RuCaCl₆ in P-31m, No. 162; ML-r2SCAN+rVV10; valence-band hole effective mass within the ab plane 10.4 mₑ
Pn-3m Cu2O(111) on F-43m BAs(111)B; ML-r2SCAN+rVV10; shortest interatomic distance across the interface 1.56 Å
YGe₃N₄ in Cmmm, No. 65; ML-r2SCAN meta-GGA; v_m 4.30 km s⁻¹
C₁₆H₁₂Cl₂CoO₈ in P-1, No. 2; ML-r2SCAN+rVV10 and HSE06; infrared intensity I_IR of the strongest IR-active phonon 5974 km/mol
NbTiCrO₆ in P4₂nm, No. 102; ML-r2SCAN+U; lower limit of lattice thermal conductivity 2.10 W/(m K)
Fe₆Ag₄Sr in P-6m2, No. 187; ML-r2SCAN meta-GGA; colour parameter L* 79.8
BaZnCO₃F₂ in P6₃/m, No. 176; ML-r2SCAN+U; vibrational free energy F_vib at T = 100 K 75.8 meV atom⁻¹